Wherever a method is named below, the value is a machine-learned estimate of what it would give, not a calculation or measurement. Some random noise has been added.

For cuprite Cu2O containing one Au atom in an interstitial position and vanadium on the Cu sublattice as nearest neighbours, the pair binding strength (energy by which the neutral pair lies below its separate neutral constituents) at the surrogate HSE06 level of theory is 2.9 eV.
Checked the surrogate HSE06 binding energy for one Au atom in place of a host Mo atom and the Cl-on-Se substitution in adjacent positions in the monolayer MoSe2 lattice (remark: all defects neutral) and got 2.31 eV.
What does surrogate HSE06 give for the defect-pair binding energy (all species neutral, positive for attraction) of zinc-blende GaSb with S at an interstitial site sitting right next to the Mg-on-Ga substitution? 1.2 eV.
Result for a complex of the V_B defect and interstitial W at nearest-neighbour separation in zinc-blende BAs, surrogate HSE06 level, binding energy (energy released when two neutral defects form a neutral pair): 3.3 eV.
Entry for the Ta_Ti substitutional defect adjacent to the Ta_i defect in rutile TiO2: surrogate HSE06 neutral-pair binding energy = about -0.6 eV.
[surrogate HSE06] The association energy (energy released on pairing, with all species neutral) for P substituting for W and Te on the Se sublattice in adjacent positions in the bulk 2H-WSe2 lattice is 0.7 eV.
Within surrogate HSE06, the binding energy (cost of moving the two defects far apart, all species neutral) for the nearest-neighbour pair of the Ta-on-In substitution and Cu on the Ga sublattice in In0.5Ga0.5As, with In and Ga in alternate (001) planes (the real alloy is mostly random) comes to 0.9 eV.
The entry for a complex of substitutional N on the O site and H occupying one O site at nearest-neighbour separation in SnO records the surrogate HSE06 binding energy (energy released when two neutral defects form a neutral pair) as 0.7 eV.
In this work, the pair binding energy (neutral charge states, negative if unbound) for the nearest-neighbour pair of As occupying one Se site and Ru substituting for W in bulk 2H-WSe2 at the surrogate HSE06 level is 0.6 eV.
Modelling Sb on the S sublattice and Au at an interstitial site side by side in zinc-blende ZnS with surrogate HSE06, one finds that the pair binding strength (energy by which the neutral pair lies below its separate neutral constituents) is about 1.27 eV.
Question: For an interstitial O atom as a nearest neighbour of a single Ru interstitial in ZrO2, what is the pair binding energy (neutral charge states, negative if unbound) in surrogate HSE06? Answer: about 3.6 eV.
The binding energy (drop in energy from two distant neutral defects to one neutral pair) that surrogate HSE06 assigns to a defect pair in anatase TiO2 with interstitial Pd next to H at an interstitial site is 0.4 eV.
[surrogate HSE06] The defect binding energy (pair and separate parts all uncharged, positive means bound) for a defect pair in zircon, ZrSiO4 with the Ru_i defect next to an extra B atom between lattice sites is 1.0 eV.
Result for one In atom in place of a host B atom next to interstitial Zn in BAs (remark: all defects neutral), surrogate HSE06 level, pair binding energy: about 0.4 eV.
[surrogate HSE06] The binding energy (energy released when two neutral defects form a neutral pair) for the first-neighbour pair formed by Cu on the Hf sublattice and Sc at an interstitial site in polar orthorhombic HfO2 is about 8.06 eV.
